Machine-learning estimates:

With ML-r²SCAN, we obtain for a tetragonal YScSb(001) slab [P4/nmm] a work function φ of 2.6 eV.
Calculations on a rhombohedral CsK₈Br(011̄8) slab [R3m] with ML-r²SCAN yield a work function φ of 2.2 eV.
With ML-r²SCAN, we obtain for a cubic CuVO₃(110) slab [Im3̄] a work function φ of 5.5 eV.
With ML-r²SCAN, we obtain for an orthorhombic La₃Ni₄Si₄(112) slab [Immm] a work function φ of 3.4 eV.
With ML-r²SCAN, we obtain for the (401) surface of Y2Cu3Ga2 [C2/m] a work function φ of 3.6 eV.
With ML-r²SCAN, we obtain for a rhombohedral Mo₂ReC₃(101̄1) slab [R32] a work function φ of 4.6 eV.
With ML-r²SCAN+rVV10, we obtain for the (11-20) surface of Ti9SiAs8 [P-6m2] a work function φ of 4.3 eV.
Calculations on a trigonal SrAlSi₂(0001) slab [P3̄m1] with ML-r²SCAN yield a work function φ of 3.8 eV.